Estimates, from a fitted model

For each compound: ML-estimated elastic constant c12 [GPa]; ML-estimated Debye temperature [kelvins]; ML-estimated highest Raman-active frequency [cm⁻¹]; ML-estimated thermal conductivity [W/(m K)]
MnCl1.2F0.8 (space group Fm-3m, #225): 42.2 294 380 2.39
Y0.23Hf0.77O1.909: 112 468 790 2.27
GdEu2: 13.8 129 110 2.72
Eu0.92Yb0.08C10: 79 574 1600 32.8
Fe0.16Ag0.84: 86 221 190 45.4
TiW8 (space group I4/mmm, #139): 193 364 300 98
RbSrBe2F7: 23.1 335 830 1.48
Pt0.96Au0.04: 242 234 190 55
AgC: 39.1 257 1400 18.4
Si0.8Cr0.2 (space group P6_3/mmc, #194): 59 739 460 11.2
Ca2TiBi2O7: 55 328 760 1.16
Cs2RuF6: 14.2 174 610 1.00
Zr0.04Nb0.96: 129 268 230 33.0
Si3C6.2Te0.8: 84 611 1300 26.0
NaGaSe2: 26.6 207 260 1.62
ZrSb: 67 300 230 10.4
Se0.95S0.05: 7.0 150 350 1.06
K2Li2O4Si: 32.9 478 930 1.67
ordered K0.5Cs0.5Cl: 7.9 176 140 1.38
CeAl12: 41.5 435 370 31.9
EuSI: 16.0 170 270 1.50
Rb4SrIr2BrF13: 19.6 196 580 0.98
K0.8Na0.2F: 16.6 349 250 3.62
ordered Zr5As1.5P0.5: 90 297 340 3.12